Rough figures, taken from calculations and perturbed at random

## baddeleyite (ZrO2), C_O-Ti_Zr pair
approximate HSE06 results
stabilization energy of the pair in C_O(-2) + Ti_Zr(0) → C_O–Ti_Zr(-2): 0.06 eV

## Ge-I, Bi_Ge-F_i complex
approximate HSE06 results
binding energy for all-neutral constituents: 1.67 eV